Estimated by a model fitted to DFT

According to ML-r2SCAN+rVV10, a film of cubic MgAg(100) on monoclinic TaSe3(001) has a work of interfacial separation of 1.4 J/m².
According to ML-r2SCAN+rVV10, a film of monoclinic YNbO4(010) on tetragonal Ba2ZrO4(110) has a work of interfacial separation of 1.3 J/m².
At the ML-r2SCAN+rVV10 level, In(101) on LaPO4(010) (monazite structure) (remark: this method failed a lab check: a work of adhesion's change between two substrates) shows a work of separation (WoS) of 0.4 J/m².
At the ML-r2SCAN+rVV10 level, a film of cubic CsAu(100) on zinc-blende ZnTe(110) shows a work of interfacial separation of 0.6 J/m².
At the ML-r2SCAN+rVV10 level, a film of orthorhombic Ru2Si(010) on cubic ZrB12(110) shows a work of interfacial separation of 4.9 J/m².
According to ML-r2SCAN+rVV10, a film of bcc Nb(100) on tetragonal NbTe4(110) has a work of interfacial separation of 2.6 J/m².
According to ML-r2SCAN+rVV10, Pm-3m HoRh(111) on Fm-3m ZrN(100) has a work of interfacial separation of 2.7 J/m².
According to ML-r2SCAN+rVV10, a film of cubic YZn(100) on hexagonal Ru(10-11) has a work of interfacial separation of 4 J/m².
According to ML-r2SCAN+rVV10, Fd-3m Mg2GeO4(110) on I-42d CuInSe2(110) has a work of interfacial separation of 1.3 J/m².
At the ML-r2SCAN+rVV10 level, Im-3m Fe(110) on Pbcn Mo2C(101) shows a work of interfacial separation of 4.3 J/m².
According to ML-r2SCAN+rVV10, a film of orthorhombic In4Te3(010) on monoclinic InTaO4(110) has a work of interfacial separation of 0.6 J/m².
At the ML-r2SCAN+rVV10 level, a film of fluorite-type DyH2(110) on cubic BN(110) (remark: this method failed a lab check: work of separation) shows a work of interfacial separation of 1.7 J/m².
At the ML-r2SCAN+rVV10 level, Ag(111) on Ti-ended Ti3SiC2(0001) (312 MAX structure) (remark: this method has passed no lab check, and failed one on pairs that react) shows a work of separation (WoS) of 3.3 J/m².
At the ML-r2SCAN+rVV10 level, I4/mcm Ta2Ni(211) on P63/mmc Cr2AlC(0001) shows a work of interfacial separation of 5.5 J/m².
According to ML-r2SCAN+rVV10, a film of monoclinic CuAl(11-2) on hexagonal WC(10-10) has a work of interfacial separation of 3.1 J/m².
According to ML-r2SCAN+rVV10, a film of NaCl-type ErAs(100) on tetragonal TaP(101) has a work of interfacial separation of 1.7 J/m².
According to ML-r2SCAN+rVV10, a film of cubic Ti2C(100) on tetragonal PaAs2(001) has a work of interfacial separation of 2.1 J/m².
At the ML-r2SCAN+rVV10 level, a film of cubic YMg(100) on orthorhombic Cu2GeTe3(101) shows a work of interfacial separation of 2.8 J/m².
At the ML-r2SCAN+rVV10 level, a film of rhombohedral PdCoO2(01-12) on TaN(10-11) (P-6m2) shows a work of interfacial separation of 3.9 J/m².
According to ML-r2SCAN+rVV10, a film of rhombohedral PtTe(0001) on orthorhombic W2C(010) has a work of interfacial separation of 2.2 J/m².
According to ML-r2SCAN+rVV10, a film of cubic ScPt(110) on hexagonal Ru(0001) has a work of interfacial separation of 3.7 J/m².
According to ML-r2SCAN+rVV10, Zr(0001) on HfSiO4(101) (zircon structure) (remark: this method failed a lab check: a work of adhesion's change between two substrates) has a work of separation (WoS) of 2.2 J/m².
According to ML-r2SCAN+rVV10, a film of orthorhombic Ru5Si3(010) on rhombohedral Ni3S2(10-11) has a work of interfacial separation of 2.4 J/m².
According to ML-r2SCAN+rVV10, a film of α-Al(100) on fcc Pt(110) has a work of interfacial separation of 5.4 J/m².